OsBrCl3F3 (P1) / ML-r2SCAN+rVV10 shifted to the HSE06 gap / onset of direct absorption at 10 per μm: 2.37 eV
C14H10N6S (P2_1/m) / ML-r2SCAN+rVV10 shifted to the HSE06 gap / onset of direct absorption at 10 per μm: 2.99 eV
CsNa3CeI8 (P-1) / ML-r2SCAN+rVV10 shifted to the HSE06 gap / onset of direct absorption at 10 per μm: 2.15 eV
C26H38N6Fe (C2/m) / ML-r2SCAN+rVV10 shifted to the HSE06 gap / onset of direct absorption at 10 per μm: 6.19 eV
Fr2Cs2NpCl5F5 (P-1) / ML-r2SCAN+U shifted to the HSE06 gap / onset of direct absorption at 10 per μm: 4.53 eV
Li2ScPuO6 (Pc) / ML-r2SCAN shifted to the HSE06 gap / onset of direct absorption at 10 per μm: 3.34 eV
Na3Be2NbO6 (Fddd) / ML-r2SCAN shifted to the HSE06 gap / onset of direct absorption at 10 per μm: 5.65 eV
C6H10N8S2 (C2/c) / ML-r2SCAN+rVV10 shifted to the HSE06 gap / onset of direct absorption at 10 per μm: 5.27 eV
Sr2YFe2GdO7 (R-3) / ML-r2SCAN+U shifted to the HSE06 gap / onset of direct absorption at 10 per μm: 4.01 eV
Rb3Y2ScSe6 (C2/m) / ML-r2SCAN+rVV10 shifted to the HSE06 gap / onset of direct absorption at 10 per μm: 3.41 eV
KNaPrTaO5 (P4/nmm) / ML-r2SCAN shifted to the HSE06 gap / onset of direct absorption at 10 per μm: 6.53 eV
C8H8BrN3O5Ru (P2_1/c) / ML-r2SCAN+rVV10 shifted to the HSE06 gap / onset of direct absorption at 10 per μm: 3.70 eV
Cs4Rb3LiH8 (P4/mmm) / ML-r2SCAN+rVV10 shifted to the HSE06 gap / onset of direct absorption at 10 per μm: 4.13 eV
Rb5LiO2Se (P4/mmm) / ML-r2SCAN+rVV10 shifted to the HSE06 gap / onset of direct absorption at 10 per μm: 3.80 eV
GdLa3V4O16 (C222) / ML-r2SCAN shifted to the HSE06 gap / onset of direct absorption at 10 per μm: 5.21 eV
Cs2AcBiS4 (P2/m) / ML-r2SCAN shifted to the HSE06 gap + SOC / onset of direct absorption at 10 per μm: 2.77 eV
BeFI (P4/nmm) / ML-r2SCAN+rVV10 shifted to the HSE06 gap / onset of direct absorption at 10 per μm: 6.16 eV
Ca4Nb2O9 (P-1) / ML-r2SCAN shifted to the HSE06 gap / onset of direct absorption at 10 per μm: 5.25 eV
Sr3O(GeO4) (I4/mcm) / ML-r2SCAN shifted to the HSE06 gap / onset of direct absorption at 10 per μm: 6.05 eV
Eu2(SO4)3 (C2/c) / ML-r2SCAN shifted to the HSE06 gap / onset of direct absorption at 10 per μm: 2.51 eV
TlTm3V4O16 (P-4m2) / ML-r2SCAN shifted to the HSE06 gap / onset of direct absorption at 10 per μm: 4.48 eV
PdTeO4 (P2/m) / ML-r2SCAN+rVV10 shifted to the HSE06 gap / onset of direct absorption at 10 per μm: 2.43 eV
Ni2Mn3Hf(PO4)6 (P1) / ML-r2SCAN+U shifted to the HSE06 gap / onset of direct absorption at 10 per μm: 2.87 eV
BaCaBiBF12 (Pnma) / ML-r2SCAN shifted to the HSE06 gap / onset of direct absorption at 10 per μm: 5.67 eV